## Na8MgIn6TiSe16 (space group R-3m)
ML-DFT-HSE06 results
estimated bandgap: 1.33 eV

## Zn₄Mg₈Se₉S₃ (space group P1, #1)
ML-r²SCAN+rVV10 results
effective mass of holes: 1.36 m₀

## LaY2In9 (space group Cm), (010) surface
ML-DFT-PBEsol results
work function: 3.90 eV

## CaBa₂TeO₆ (space group R3̄m, #166), (011̄2) surface plane
ML-DFT-r2SCAN results
IP: 4.37 eV